Machine-learning estimates, not calculations

formula & theory & remark & ideal work of separation (W$_{sep}$) [J m⁻²] \\
\hline
TaTe$_2$(20$\bar{1}$) with a TiGa$_3$(101) overlayer & ML-predicted r²SCAN+rVV10 & - & 1 \\
Y$_2$BiO$_2$(101) with a NbTe$_4$(110) overlayer & ML-predicted r²SCAN+rVV10 & - & 1 \\
InVO$_4$(010) with a Fe$_3$Si(111) overlayer & ML-predicted r²SCAN+rVV10 & this method failed a lab check: work of separation & 2.2 \\
Im-3m Cr(100) on P-31m BaSb2O6(11-20) & ML-predicted r²SCAN+rVV10 & this method failed a lab check: work of separation & 3.2 \\
LaNbO$_4$(010) with an AlB2-type YSi$_2$(10$\bar{1}$1) overlayer & ML-predicted r²SCAN+rVV10 & this method failed a lab check: work of separation & 0.9 \\
Rb$_2$P$_3$(111) with a LaGa$_2$(0001) overlayer & ML-predicted r²SCAN+rVV10 & this method failed a lab check: work of separation & 1.2 \\
BaZrO$_3$(110) with a Re(10$\bar{1}$0) overlayer & ML-predicted r²SCAN+rVV10 & this method failed a lab check: work of separation & 1.7 \\
Ga$_2$Te$_5$(100) with a Pd(100) overlayer & ML-predicted r²SCAN+rVV10 & this method failed a lab check: work of separation & 2.5 \\
Fm-3m Yb(100) on Fm-3m LiCl(100) & ML-predicted r²SCAN+rVV10 & this method failed a lab check: work of separation & 0.4 \\
BaCu$_4$S$_3$(010) with a LaMg(100) overlayer & ML-predicted r²SCAN+rVV10 & this method failed a lab check: work of separation & 1.4 \\
Zn(0001) with a ScRh$_3$(100) overlayer & ML-predicted r²SCAN+rVV10 & - & 3.7 \\
P-31c Ti6O(0001) on F-43m ZnS(111)B & ML-predicted r²SCAN+rVV10 & this method failed a lab check: work of separation & 3 \\
AlInN$_2$(010) [wurtzite (10-10)] with a Zr$_2$Si(101) overlayer & ML-predicted r²SCAN+rVV10 & this method failed a lab check: work of separation & 3 \\
ferroelectric orthorhombic HfO$_2$(110) with a fcc Co(110) overlayer & ML-predicted r²SCAN+rVV10 & this method failed a lab check: work of separation & 2.4 \\
Pbcn V2C(110) on I4/mmm WSi2(001) & ML-predicted r²SCAN+rVV10 & - & 4.8 \\
Fm-3m ThN(100) on Pnma NiGe(011) & ML-predicted r²SCAN+rVV10 & - & 2.1 \\
SrS(100) with a Hf(0001) overlayer & ML-predicted r²SCAN+rVV10 & this method failed a lab check: work of separation & 1.1 \\
Al(111) with a hexagonal NbN(10$\bar{1}$2) overlayer & ML-predicted r²SCAN+rVV10 & - & 3.4 \\
TiAl(101) with a Cu$_3$Sn(100) overlayer & ML-predicted r²SCAN+rVV10 & - & 3.3 \\
CuS(0001) with a Nb(110) overlayer & ML-predicted r²SCAN+rVV10 & - & 4.2 \\
Fm-3m Na2S(110) on P21/m HfSe3(001) & ML-predicted r²SCAN+rVV10 & - & 0.3 \\
NdSe(100) with an InBi(001) overlayer & ML-predicted r²SCAN+rVV10 & - & 0.7 \\
P63/mcm Sc5Ge3(10-10) on I41/amd Sn(100) & ML-predicted r²SCAN+rVV10 & - & 2.1 \\
Fm-3m LuS(100) on Cmcm SrSn(010) & ML-predicted r²SCAN+rVV10 & - & 0.6 \\